Estimated by a model fitted to DFT

3C-SiC, Be replacing a Si atom paired with Se substituting for C; ML-estimated HSE06 (remark: shallow levels aren't counted); charge transition level (+1/0) below the conduction band minimum 2.03 eV